Machine-learning estimates, not calculations

## GaAs(100)/PrN(100)
estimated r2SCAN+rVV10 results
work of separation: 1.1 J/m²

## Ta2Se3(10-1)/hexagonal YSi2(11-20)
estimated r2SCAN+rVV10 results
work of separation: 0.54 J/m²

## Sm(0001)/HfGe2(010)
estimated r2SCAN+rVV10 results
work of separation: 2.83 J/m²

## Cmcm YGe3(010) on Pa-3 PtP2(100)
estimated r2SCAN+rVV10 results
remark: this method failed a lab check: work of separation
work of separation: 2.9 J/m²

## BiOBr(001)/Pb2ZrTiO6(100) [perovskite (110)]
estimated r2SCAN+rVV10 results
work of separation: 0.35 J/m²

## Mg2PN3(100)/BaSb2O6(11-20)
estimated r2SCAN+rVV10 results
work of separation: 1.49 J/m²

## R-3c IrF3(10-14) on Fm-3m ZrO2(110)
estimated r2SCAN+rVV10 results
work of separation: 2.99 J/m²

## Hf3Ge(110)/BiGaO3(001)
estimated r2SCAN+rVV10 results
remark: this method failed a lab check: work of separation
work of separation: 3.52 J/m²

## PtIn2(110)/Ti2AlC(0001)
estimated r2SCAN+rVV10 results
work of separation: 3.34 J/m²

## Sc2S3(001)/Rb2PtS2(001)
estimated r2SCAN+rVV10 results
work of separation: 0.45 J/m²

## Bi(0001) on Ta3N5(011) (pseudobrookite structure)
estimated r2SCAN+rVV10 results
remark: this method failed its lab check
work of separation: 0.64 J/m²

## Ba3SnO(111)/Sr3GaN3(0001)
estimated r2SCAN+rVV10 results
remark: this method failed a lab check: work of separation
work of separation: 1.44 J/m²

## Nb2AlC(0001)/GdAlO3(110)
estimated r2SCAN+rVV10 results
remark: this method failed a lab check: work of separation
work of separation: 2.14 J/m²

## NbRh3(110)/AgAuF4(110)
estimated r2SCAN+rVV10 results
remark: this method failed a lab check: work of separation
work of separation: 3.56 J/m²

## P-3m1 Co2AlSi2(0001) on P63/mmc Ti(0001)
estimated r2SCAN+rVV10 results
work of separation: 4.47 J/m²

## Pm-3n V3Ge(111) on Pm-3m TmIn3(111)
estimated r2SCAN+rVV10 results
work of separation: 3.07 J/m²

## Pm-3m TbMg(110) on Pm-3m Ti3InN(100)
estimated r2SCAN+rVV10 results
work of separation: 2.42 J/m²

## ThS2(100)/LaOBr(001)
estimated r2SCAN+rVV10 results
work of separation: 0.23 J/m²

## LaPt2(110)/RbCaF3(110)
estimated r2SCAN+rVV10 results
remark: this method failed a lab check: work of separation
work of separation: 1 J/m²

## Re(0001) on ReB2(11−20) (rhenium diboride structure)
estimated r2SCAN+rVV10 results
remark: this method has passed no lab check, and failed one on pairs that react
work of separation: 5.48 J/m²

## ScAl3(100)/MoSi2(001)
estimated r2SCAN+rVV10 results
work of separation: 2.63 J/m²

## RuAl(110)/PdAs2(110)
estimated r2SCAN+rVV10 results
work of separation: 2.85 J/m²

## BaMoO3(110)/ZnGa2O4(110)
estimated r2SCAN+rVV10 results
remark: this method failed a lab check: work of separation
work of separation: 2.74 J/m²

## GaAs(111)B/Ba2PCl(0001)
estimated r2SCAN+rVV10 results
work of separation: 0.39 J/m²